Estimates for ideal, clean interfaces

Calculations on Pnma Pd3B(001) on F-43m ZnTe(110) with estimated r2SCAN+rVV10 (remark: this method failed a lab check: work of separation) yield a work of interfacial separation of 1.3 J/m².
With estimated r2SCAN+rVV10, we obtain for NbP(001) [I4₁md]/CsAu(110) [Pm-3m] (remark: this method failed a lab check: work of separation) a work of interfacial separation of 1.4 J/m².
With estimated r2SCAN+rVV10, we obtain for MoO₂(001) [P4₂/mnm]/CuTe(001) [Pmmn] a work of interfacial separation of 0.7 J/m².
With estimated r2SCAN+rVV10, we obtain for PtAl(100) [P2₁3]/LiCl(100) [Fm-3m] (remark: this method failed a lab check: work of separation) a work of interfacial separation of 0.6 J/m².
With estimated r2SCAN+rVV10, we obtain for NiS(02-21) [R3m]/Zr₉S₂(101) [I4₁/amd] a work of interfacial separation of 4.2 J/m².
Calculations on TaSb₂(20-1) [C2/m]/TaN(10-11) [P-6m2] with estimated r2SCAN+rVV10 yield a work of interfacial separation of 2.8 J/m².
Calculations on P3121 GeO2(10-11) on P2/c ScTaO4(010) with estimated r2SCAN+rVV10 yield a work of interfacial separation of 0.9 J/m².
Calculations on Fddd TiSi2(001) on F-43m InP(110) with estimated r2SCAN+rVV10 (remark: this method failed a lab check: work of separation) yield a work of interfacial separation of 1.5 J/m².
With estimated r2SCAN+rVV10, we obtain for Pmmn RuB2(100) on P63/mcm Hf5Si3(0001) a work of interfacial separation of 4 J/m².
Calculations on the Ir(111)–MoC(10−11) (tungsten carbide structure) interface with estimated r2SCAN+rVV10 (remark: this method has passed no lab check, and failed one on pairs that react) yield a work of separation (WoS) of 4.5 J/m².
Calculations on P6/mmm HfB2(11-20) on I4/mcm TlInSe2(100) with estimated r2SCAN+rVV10 (remark: this method failed a lab check: work of separation) yield a work of interfacial separation of 1.5 J/m².
Calculations on Pnma YCuS2(101) on Cmc21 Cs2S3(010) with estimated r2SCAN+rVV10 yield a work of interfacial separation of 0.6 J/m².
Calculations on Co₂MnGa(111) [Fm-3m]/GaAs(111)A [F-43m] with estimated r2SCAN+rVV10 (remark: this method failed a lab check: work of separation) yield a work of interfacial separation of 2.8 J/m².
Calculations on Ca₃SnO(100) [Pm-3m]/BaSe(100) [Fm-3m] with estimated r2SCAN+rVV10 yield a work of interfacial separation of 0.7 J/m².
Calculations on Mo₂C(010) [Pbcn]/Na₂PtO₂(001) [Immm] with estimated r2SCAN+rVV10 (remark: this method failed a lab check: work of separation) yield a work of interfacial separation of 1.6 J/m².
With estimated r2SCAN+rVV10, we obtain for In₄Se₃(010) [Pnnm]/ZnTe(110) [F-43m] a work of interfacial separation of 0.2 J/m².
With estimated r2SCAN+rVV10, we obtain for TiSi₂(001) [Cmcm]/Ta₂Ni(211) [I4/mcm] a work of interfacial separation of 4.1 J/m².
Calculations on Ru₅Si₃(110) [Pbam]/HoHg(100) [Pm-3m] with estimated r2SCAN+rVV10 yield a work of interfacial separation of 3.9 J/m².
With estimated r2SCAN+rVV10, we obtain for B₁₃C₂(0001) [R-3m]/Er₂O₂Se(0001) [P-3m1] (remark: this method failed a lab check: work of separation) a work of interfacial separation of 2.2 J/m².
With estimated r2SCAN+rVV10, we obtain for MgAg(110) [Pm-3m]/Ca₃Ti₂O₇(100) [Cmc2₁] (remark: this method failed a lab check: work of separation) a work of interfacial separation of 1.1 J/m².
Calculations on ThGe(100) [Fm-3m]/GaN(110) [F-43m] with estimated r2SCAN+rVV10 (remark: this method failed a lab check: work of separation) yield a work of interfacial separation of 1.9 J/m².
With estimated r2SCAN+rVV10, we obtain for ScB₂(10-11) [P6/mmm]/Ru₂B₃(10-10) [P6₃/mmc] a work of interfacial separation of 3.8 J/m².
With estimated r2SCAN+rVV10, we obtain for HoTe(100) [Fm-3m]/CoSb₃(110) [Im-3] (remark: this method failed a lab check: work of separation) a work of interfacial separation of 1.4 J/m².
Calculations on Hf₃Si₂(100) [P4/mbm]/Mg(10-10) [P6₃/mmc] with estimated r2SCAN+rVV10 yield a work of interfacial separation of 2.1 J/m².
Calculations on MoC(10-11) [P-6m2]/Ba₂ZrO₄(001) [I4/mmm] with estimated r2SCAN+rVV10 (remark: this method failed a lab check: work of separation) yield a work of interfacial separation of 0.9 J/m².
Calculations on CoGa(110) [Pm-3m]/ScRh₃(100) [Pm-3m] with estimated r2SCAN+rVV10 yield a work of interfacial separation of 4.1 J/m².
With estimated r2SCAN+rVV10, we obtain for SrSn₂As₂(0001) [R-3m]/GaS(0001) [P6₃/mmc] (remark: this method failed a lab check: work of separation) a work of interfacial separation of 0.3 J/m².
With estimated r2SCAN+rVV10, we obtain for W(110) [Im-3m]/LuPd(100) [Pm-3m] a work of interfacial separation of 3.7 J/m².
With estimated r2SCAN+rVV10, we obtain for Gd₂Ti₂O₇(100) [Fd-3m]/MgPdF₆(01-12) [R-3] a work of interfacial separation of 1.5 J/m².
Calculations on FePd(001) [P4/mmm]/AlGaAs₂(112) [P-4m2] [zincblende (110)] with estimated r2SCAN+rVV10 (remark: this method failed a lab check: work of separation) yield a work of interfacial separation of 2.2 J/m².
Calculations on Ti₃Al(10-10) [P6₃/mmc]/C(0001) [P6₃/mmc] with estimated r2SCAN+rVV10 yield a work of interfacial separation of 1.4 J/m².
Calculations on Tm(10-11) [P6₃/mmc]/TaAs(103) [I4₁md] with estimated r2SCAN+rVV10 yield a work of interfacial separation of 3.1 J/m².